{"formula": "MgB2Te3Au3Cl29", "sg": "P3", "xc": "ML-r2SCAN and r2SCAN+rVV10", "high-frequency dielectric constant": 3.6}
{"formula": "(210)-oriented ordered Sc0.8Ga0.2N surface", "sg": "Pna21", "xc": "ML-r2SCAN+rVV10", "ionization energy [eV]": 4.1}
{"formula": "Cu2S3Zr", "sg": "Imm2", "xc": "ML-r2SCAN", "bulk modulus [GPa]": 80}
{"formula": "(121)-oriented ClO3PSr surface", "sg": "Pnma", "case": "from the bulk band edges", "xc": "ML-HSE06", "ionization energy [eV]": 8.7}
{"formula": "BFe2O6Rh", "sg": "Pm", "xc": "ML-r2SCAN+U", "bulk modulus [GPa]": 191}
{"formula": "BiO48Sc7Sr16W8", "sg": "P-1", "xc": "ML-r2SCAN+U", "bulk modulus [GPa]": 161}
{"formula": "(112)-oriented Cu2Hf2O3 surface", "sg": "P-4", "xc": "ML-r2SCAN", "workfunction [eV]": 3.7}
{"formula": "melt-quenched amorphous aluminum tantalum silicon germanium oxide (Ta/(Al+Ta+Si+Ge) = 0.26, Si/(Al+Ta+Si+Ge) = 0.15, Ge/(Al+Ta+Si+Ge) = 0.09)", "xc": "ML-r2SCAN with HSE06's shift", "remark": "a learned potential made the glass; this method failed a lab check", "estimated Tauc band gap [eV]": 5.1}
{"formula": "CuAlGeS4", "sg": "I-4", "case": "(123) surface", "xc": "ML-r2SCAN", "ionization energy [eV]": 5.8}
{"formula": "(011)-oriented B8O11 surface", "sg": "Cc", "xc": "ML-PBEsol", "surface energy per unit area [J/m²]": 0.4}
{"formula": "Ca2Mg5S12V5", "sg": "R3m", "xc": "ML-r2SCAN+rVV10", "formation energy per atom [eV/atom]": -1.6}
{"formula": "Ni2Si(001)/Ti(0001) interface, lattice match 2", "xc": "ML-r2SCAN+rVV10", "remark": "this method failed a lab check", "work per unit area to separate the interface into two free surfaces [J/m²]": 4.8}
{"formula": "(210)-oriented Ir3Si surface", "sg": "P42/n", "xc": "ML-r2SCAN", "workfunction [eV]": 5.1}
{"formula": "platinum dibismuthide (PtBi2)", "sg": "Pbca", "xc": "ML-r2SCAN+rVV10", "formation energy per atom [eV/atom]": -0.3}
{"formula": "(10-17)-oriented LiO2Sm surface", "sg": "R-3m", "case": "from the bulk band edges", "xc": "ML-HSE06", "remark": "4f levels left out", "ionization energy [eV]": 5.6}
{"formula": "Cs2S2O3·H2O", "sg": "C2/m", "xc": "ML-r2SCAN", "effective mass (holes) [mₑ]": 8}